# Neural-network predictions for known or invented materials (not first-principles results)

When Ca3Cu3(PO4)4 (P-1) is calculated with ML-r²SCAN+U shifted to the HSE06 gap, the absorption coefficient at 589 nm from direct transitions is 0.0 per μm.

When GaSiSe (P1) is calculated with ML-r²SCAN shifted to the HSE06 gap+SOC, the absorption coefficient at 589 nm from direct transitions is 2.0 per μm.

When Tl3CuIn4Se8 (P21) is calculated with ML-r²SCAN+rVV10 shifted to the HSE06 gap, the absorption coefficient at 589 nm from direct transitions is 5.5 per μm.

When Pb2BiNpO6 (Fm-3m) is calculated with ML-r²SCAN shifted to the HSE06 gap+SOC, the absorption coefficient at 589 nm from direct transitions is 1.5 per μm.

We ran ML-r²SCAN shifted to the HSE06 gap on La3CoPbS7 (P63) and found that its absorption coefficient at 589 nm from direct transitions is 1.6 per μm.

We ran ML-r²SCAN+rVV10 shifted to the HSE06 gap on C6H6BrCdNO3 (P-1) and found that its absorption coefficient at 589 nm from direct transitions is 0.0 per μm.

When Ag2BiScS4 (Pmn21) is calculated with ML-r²SCAN shifted to the HSE06 gap+SOC, the absorption coefficient at 589 nm from direct transitions is 2.5 per μm.

When KTl2GaF6 (Fm-3m) is calculated with ML-r²SCAN shifted to the HSE06 gap, the absorption coefficient at 589 nm from direct transitions is 0.0 per μm.

When GdFeGeO4 (Imma) is calculated with ML-r²SCAN+U shifted to the HSE06 gap, the absorption coefficient at 589 nm from direct transitions is 1.1 per μm.

When Ba4Na4Cr4Te3O9 (P21/m) is calculated with ML-r²SCAN+rVV10 shifted to the HSE06 gap, the absorption coefficient at 589 nm from direct transitions is 0.4 per μm.

We ran ML-r²SCAN+rVV10 shifted to the HSE06 gap on Sr4PTe2Br (P2) and found that its absorption coefficient at 589 nm from direct transitions is 0.0 per μm.

We ran ML-r²SCAN+U+rVV10 shifted to the HSE06 gap on Na2MoBr5Cl (Fmm2) and found that its absorption coefficient at 589 nm from direct transitions is 8.0 per μm.

We ran ML-r²SCAN+rVV10 shifted to the HSE06 gap on CsRb3Tl2Br6 (C2/m) and found that its absorption coefficient at 589 nm from direct transitions is 0.0 per μm.

We ran ML-r²SCAN shifted to the HSE06 gap on Mg3CdO4 (Cm) and found that its absorption coefficient at 589 nm from direct transitions is 0.0 per μm.

We ran ML-r²SCAN shifted to the HSE06 gap on BaRhAsO6 (P312) and found that its absorption coefficient at 589 nm from direct transitions is 13.7 per μm.

When RbUO3 (Pm-3m) is calculated with ML-r²SCAN+rVV10 shifted to the HSE06 gap, the absorption coefficient at 589 nm from direct transitions is 0.0 per μm.

When HfSiTe2Se2 (P4/m) is calculated with ML-r²SCAN shifted to the HSE06 gap, the absorption coefficient at 589 nm from direct transitions is 9.5 per μm.

When Na2POsPtS3 (P21/c) is calculated with ML-r²SCAN shifted to the HSE06 gap+SOC, the absorption coefficient at 589 nm from direct transitions is 16.3 per μm.

We ran ML-r²SCAN+rVV10 shifted to the HSE06 gap on Ba30Na2CdBr3N15Cl16 (P-1) and found that its absorption coefficient at 589 nm from direct transitions is 0.1 per μm.

We ran ML-r²SCAN shifted to the HSE06 gap on As2Cl2F3 (C2/m) and found that its absorption coefficient at 589 nm from direct transitions is 0.0 per μm.

We ran ML-r²SCAN shifted to the HSE06 gap on Li7Ba2CuAs4 (Imm2) and found that its absorption coefficient at 589 nm from direct transitions is 13.1 per μm.

We ran ML-r²SCAN shifted to the HSE06 gap on LaCoN3 (C2/m) and found that its absorption coefficient at 589 nm from direct transitions is 14.5 per μm.

When KRb2BS3 (Pbca) is calculated with ML-r²SCAN+rVV10 shifted to the HSE06 gap, the absorption coefficient at 589 nm from direct transitions is 0.0 per μm.

We ran ML-r²SCAN+rVV10 shifted to the HSE06 gap on PaF2Cl2 (Cmmm) and found that its absorption coefficient at 589 nm from direct transitions is 0.0 per μm.